A N vacancy defect in C4H3BrN2 in P21/c was studied in ML-DFT-HSE06 (remark: further charges may be stable), where its acceptor ionization energy (0/-1) equals 2.69 eV.

A native O interstitial in Co(IO3)2 in P21 was studied in ML-r2SCAN with HSE06 band edges (remark: further charges may be stable), where its acceptor ionization energy (0/-1) equals 1.84 eV.

A S vacancy defect in Na3LiMn2S6 in Cmc21 was studied in ML-r2SCAN with HSE06 band edges (remark: further charges may be stable), where its acceptor ionization energy (0/-1) equals 1.31 eV.

A Mg antisite on the Se site in Mg2Sn5Se12 in P2/m was studied in ML-r2SCAN with HSE06 band edges (remark: further charges may be stable), where its acceptor ionization energy (0/-1) equals 1.16 eV.

A Ni dopant on a Sr site in ordered Ba0.25Sr0.75F2 in Pm-3m was studied in ML-r2SCAN with HSE06 band edges (remark: further charges may be stable), where its acceptor ionization energy (0/-1) equals 6.67 eV.

Within ML-DD-RSH-CAM, C on P's site in InAlP2 in P-42c (remark: further charges may be stable) is found to have an acceptor ionization energy (0/-1) of 0.08 eV.

Mg on Hf's site in BaHfF6 in Cmme was studied in ML-DFT-HSE06 (remark: further charges may be stable), where its acceptor ionization energy (0/-1) equals 1.87 eV.

Within ML-DFT-HSE06, a Li dopant on a Mg site in RbMg4As3 in P4/mmm (remark: further charges may be stable) is found to have an acceptor ionization energy (0/-1) of 0.15 eV.

Within ML-r2SCAN with HSE06 band edges, Cl on O's site in Li2Mg2(SO4)3 in Pbcn (remark: further charges may be stable) is found to have an acceptor ionization energy (0/-1) of 3.96 eV.

Within ML-r2SCAN with HSE06 band edges, Li on Mg's site in Mg2ZnSeS2 in Cmc21 (remark: further charges may be stable) is found to have an acceptor ionization energy (0/-1) of 1.06 eV.

Co on Se's site in Ge2TeSe in Pm was studied in ML-r2SCAN+rVV10 with HSE06 band edges (remark: further charges may be stable), where its acceptor ionization energy (0/-1) equals 0.00 eV.

Within ML-DD-RSH-CAM, an In dopant on a Ga site in Ag2GaAlTe4 in I-4 (remark: further charges may be stable) is found to have an acceptor ionization energy (0/-1) of 1.82 eV.